Estimates from a network trained on simulations for known or invented materials:

Calculations on tetragonal BaTe$_3$(001) on a hexagonal WSe$_2$(0001) substrate with ML-r²SCAN+rVV10 (remark: this method failed a lab check) yield a separation work of 0.19 J m⁻².

Calculations on Fm-3m TiC(100) on Fm-3m KI(110) with ML-r²SCAN+rVV10 (remark: this method failed a lab check) yield a separation work of 0.31 J m⁻².

With ML-r²SCAN+rVV10, we obtain for P21/m MoTe2(001) on F-43m GaAs(100) (remark: this method failed a lab check) a separation work of 0.38 J m⁻².

With ML-r²SCAN+rVV10, we obtain for orthorhombic LaFeO$_3$(100) on a tetragonal SnO(001) substrate (remark: this method failed a lab check) a separation work of 0.54 J m⁻².

Calculations on cubic HfO$_2$(110) on a cubic SrF$_2$(111) substrate, fit 3 with ML-r²SCAN+rVV10 (remark: this method failed a lab check) yield a separation work of 1.19 J m⁻².

Calculations on monoclinic InNbO$_4$(11-1) on a trigonal Si$_3$N$_4$(10-10) substrate with ML-r²SCAN+rVV10 (remark: this method failed a lab check) yield a separation work of 2.63 J m⁻².

With ML-r²SCAN+rVV10, we obtain for cubic Ar(111) on a hexagonal GaS(0001) substrate (remark: this method failed a lab check) a separation work of 0.13 J m⁻².

With ML-r²SCAN+rVV10, we obtain for cubic CaF$_2$(110) on a rhombohedral Ba$_2$BiSbO$_6$(10-14) substrate (remark: this method failed a lab check) a separation work of 0.79 J m⁻².

Calculations on I4/mmm La2O2Te(103) on Pnma TiSi(110) with ML-r²SCAN+rVV10 (remark: this method failed a lab check) yield a separation work of 1.25 J m⁻².

Calculations on orthorhombic Y$_3$TaO$_7$(110) on a cubic NaCl(100) substrate with ML-r²SCAN+rVV10 (remark: this method failed a lab check) yield a separation work of 0.65 J m⁻².

With ML-r²SCAN+rVV10, we obtain for R-3m RbNdO2(10-14) on R-3c RhF3(10-14) (remark: this method failed a lab check) a separation work of 1.84 J m⁻².

With ML-r²SCAN+rVV10, we obtain for wurtzite-stannite Cu$_2$ZnSiS$_4$(110) on a rhombohedral Ga$_7$Te$_{10}$(01-12) substrate (remark: this method failed a lab check) a separation work of 0.38 J m⁻².

With ML-r²SCAN+rVV10, we obtain for hexagonal WSe$_2$(0001) on a rhombohedral Th$_3$N$_4$(0001) substrate (remark: this method failed a lab check) a separation work of 0.46 J m⁻².

With ML-r²SCAN+rVV10, we obtain for cubic ZrIr$_3$(100) on a cubic Ir(110) substrate (remark: this method failed a lab check) a separation work of 6.25 J m⁻².

Calculations on CsCl-type TmTl(100) on a L21 Co$_2$FeGa(100) substrate with ML-r²SCAN+rVV10 (remark: this method failed a lab check) yield a separation work of 4.27 J m⁻².

Calculations on tetragonal InGaAs$_2$(100) [zincblende (110)] on a monoclinic LuTaO$_4$(010) substrate with ML-r²SCAN+rVV10 (remark: this method failed a lab check) yield a separation work of 0.41 J m⁻².

With ML-r²SCAN+rVV10, we obtain for bcc Li(100) on a cubic CaF$_2$(111) substrate (remark: this method failed a lab check) a separation work of 0.37 J m⁻².

Calculations on InSe(0001) (P-6m2) on a tetragonal MnIr(110) substrate with ML-r²SCAN+rVV10 (remark: this method failed a lab check) yield a separation work of 1.30 J m⁻².

Calculations on orthorhombic Cu$_3$Sn(021) on a monoclinic BiSe$_2$(100) substrate with ML-r²SCAN+rVV10 (remark: this method failed a lab check) yield a separation work of 1.14 J m⁻².

With ML-r²SCAN+rVV10, we obtain for TiSi$_2$(010) (Cmcm) on a cubic Mg$_2$Ge(111) substrate (remark: this method failed a lab check) a separation work of 1.39 J m⁻².

With ML-r²SCAN+rVV10, we obtain for orthorhombic Pb$_2$OClF(001) on a tetragonal AgGaS$_2$(101) substrate (remark: this method failed a lab check) a separation work of 0.60 J m⁻².

Calculations on tetragonal ZrS(001) on a cubic SrTiO$_3$(110) substrate, fit 2 with ML-r²SCAN+rVV10 (remark: this method failed a lab check) yield a separation work of 0.94 J m⁻².

Calculations on fcc Pt(111) on a monoclinic Cu$_2$GeS$_3$(010) substrate with ML-r²SCAN+rVV10 (remark: this method failed a lab check) yield a separation work of 2.15 J m⁻².

Calculations on P-62m Pd2Si(11-21) on P-3m1 Mg3Nb6O11(11-20) with ML-r²SCAN+rVV10 (remark: this method failed a lab check) yield a separation work of 1.92 J m⁻².

With ML-r²SCAN+rVV10, we obtain for cubic HfRu(111) on a zircon-type YVO$_4$(100) substrate (remark: this method failed a lab check) a separation work of 2.02 J m⁻².

With ML-r²SCAN+rVV10, we obtain for monoclinic ZrSe$_3$(001) on a monoclinic CuNbO$_3$(110) substrate (remark: this method failed a lab check) a separation work of 0.33 J m⁻².

With ML-r²SCAN+rVV10, we obtain for rhombohedral AgScO$_2$(0001) on a tetragonal Ba$_2$CaWO$_6$(110) substrate (remark: this method failed a lab check) a separation work of 1.61 J m⁻².

With ML-r²SCAN+rVV10, we obtain for R-3c Ga2O3(01-12) on P6/mmm HfB2(0001) (remark: this method failed a lab check) a separation work of 3.80 J m⁻².

With ML-r²SCAN+rVV10, we obtain for tetragonal Hf$_5$Te$_4$(100) on a cubic CdSe(110) substrate (remark: this method failed a lab check) a separation work of 0.47 J m⁻².

Calculations on cubic NbC(100) on a trigonal SiO$_2$(01-11) substrate with ML-r²SCAN+rVV10 (remark: this method failed a lab check) yield a separation work of 1.36 J m⁻².

Calculations on hexagonal NiSb(10-10) on an antifluorite Ir$_2$P(110) substrate with ML-r²SCAN+rVV10 (remark: this method failed a lab check) yield a separation work of 2.28 J m⁻².

Calculations on Im-3m Cs(110) on I4/mmm PbF4(001) with ML-r²SCAN+rVV10 (remark: this method failed a lab check) yield a separation work of 3.13 J m⁻².